Crystal & Space group & Case & Functional & Remark & Result \\
\hline
Zn$_2$As$_2$O$_7$ (zinc pyroarsenate) & C2/c & silicon on the arsenic site, at the allowed chemical potentials that minimize its formation energy & ML-r2SCAN with HSE06 band edges & further charges may be stable & formation energy with Fermi level in mid gap 1.15 eV \\
RbNaPbTiO$_4$ & R3 & (10$\bar{1}$7) surface & ML-r2SCAN & - & ionization potential 4.48 eV \\
Li$_2$NbVZnS$_5$ & P1 & - & ML-r2SCAN+rVV10 & - & shear modulus 39.8 GPa \\
Ti$_{63}$Y$_{19}$Mg$_{18}$ metallic glass & - & - & ML-r2SCAN & a learned potential made the glass; the modulus is about 15% above a fully relaxed glass's & Young's modulus 61 GPa \\
Rb$_2$AuGaH$_6$ & Cm & - & ML-r2SCAN & - & static dielectric constant 6.32 \\
Zn$_4$C$_6$Se$_5$ & P$\bar{3}$m1 & - & ML-HSE06 & - & estimated band gap 0.00 eV \\
MgCrSiGeRh & C2/m & - & ML-r2SCAN & - & formation energy -0.37 eV per atom \\
interface of β-(Al$_x$Ga$_{1-x}$)$_2$O$_3$ (x = 0.125) with β-Ga$_2$O$_3$, strained to β-Lu$_{0.75}$Ga$_{1.25}$O$_3$ ($\bar{2}$01) & - & - & an ML model of a dielectric-dependent hybrid + SOC & this method failed a lab check & electron barrier from the first layer into the second -0.18 eV \\
AgBSe$_2$ & I$\bar{4}$2d & - & ML-HSE06 & without LO-TO splitting & highest zone-center phonon frequency 593 cm⁻¹ \\
Hf7Ti17Au7N9 & P21/c & - & ML-r2SCAN & - & formation energy -1.19 eV per atom \\
Hf$_2$Ga$_3$/AlN(10$\bar{1}$0) & - & - & ML-r2SCAN with HSE06 band edges & this method failed a lab check & electron barrier 2.50 eV \\
Td-WTe$_2$/ML BiOI junction & - & - & ML-r2SCAN+rVV10 with HSE06 band edges & this method failed a lab check & electron barrier -0.10 eV \\
Li5AgCo3Si3O12 & P21/c & (110) surface & an ML model of the study of adsorption in HSE06 (starting from r2SCAN's structures) & - & adsorption energy of H2O by HSE06 -0.80 eV \\
BZrSbO$_6$ & P312 & - & ML-PBE0 & - & electronic permittivity 3.87 \\
Y$_4$GaTe$_3$ & I4/mmm & - & ML-r2SCAN & - & shear modulus 37.2 GPa \\
Al0.375Ga0.625As/Al0.5625Ga0.4375As0.375Sb0.625 on GaAs(001) & - & - & ML-HSE06 + SOC & this method failed a lab check & hole barrier from the first layer into the second -0.79 eV \\
Pm-3m RuAl(100) on Fm-3m LaSe(100) & - & - & ML-r2SCAN+rVV10 & this method failed a lab check & work of separation 3.19 J/m² \\
RuSiAsB & Pnma & (101) surface & ML-r2SCAN & - & ionization potential 4.91 eV \\
SbCrHfO$_6$ & P4$_2$nm & - & ML-r2SCAN & - & mean electron effective mass 1.24 electron masses \\
Sr$_2$PdO$_4$ & Pbam & - & ML-GW (G0W0@r2SCAN) & - & estimated band gap 2.18 eV \\
Rb2Li14Gd9Al3O26 & P-1 & - & ML-r2SCAN & without LO-TO splitting & highest zone-center phonon frequency 784 cm⁻¹ \\
crystalline Zr$_3$NbC$_4$/a-HfSiO$_4$, with 7 O/nm² at the interface & - & - & ML-r2SCAN & a learned potential made the glass & unrelaxed work of separation 1.41 J/m² \\
a-Si$_{64}$Se$_{36}$ & - & - & ML-r2SCAN+rVV10 & a learned potential made the glass & formation energy -0.11 eV/atom \\
In$_2$GeS$_4$ & Pnma & (121) surface, from the bulk band edges & ML-HSE06 & - & ionization potential 6.13 eV \\
SrZn & R-3m & - & ML-PBEsol + SOC & - & resistivity at 300 K 30.3 μΩ cm \\
Ca3Mg2Al7 & R-3m & - & ML-r2SCAN & - & estimated band gap 0.00 eV \\
Zn$_{25}$Mg$_{27}$Sn$_{26}$ & R3 & - & ML-r2SCAN & - & shear modulus 26.1 GPa \\
tetragonal AcOCl(001) covered by tetragonal ZrO$_2$(101) & - & - & ML-r2SCAN+rVV10 with HSE06 band edges & - & valence offset (film less substrate) -0.41 eV \\
ordered BaHf$_{1.2}$Ti$_{0.8}$N$_3$ & Immm & - & ML-r2SCAN & - & plasma frequency 2.08 eV \\
Pb(111) bonded to orthorhombic perovskite-type YAlO$_3$(010) & - & - & ML-r2SCAN+rVV10 & this method failed a lab check & work of separation 1.20 J/m² \\
Ga6ZnRu12 & R-3 & - & ML-r2SCAN & - & estimated band gap 0.00 eV \\
Pnma BaSi2O5(100) on Fd-3m Ge(100), fit 2 & - & - & ML-r2SCAN+rVV10 & this method failed a lab check & work of separation 0.42 J/m² \\